Estimates from a network trained on simulations for possibly hypothetical materials

ML-PBE0 run on Tc2MgLi2O6 (P2_1, no. 4) finished: static dielectric constant = 14.6
ML-DFT (r2SCAN) run on CuBa3Te2O9 (P-3m1, no. 164) finished: shear modulus G = 59 GPa
ML-DFT (r2SCAN) run on SrCO3 (R-3c, no. 167), (11-20) facet, from the bulk band edges finished: VBM depth below vacuum = 6.11 eV
ML-hybrid DFT (HSE06) run on PuCeO4 (Cmmm, no. 65) finished: predicted Eg = 2.52 eV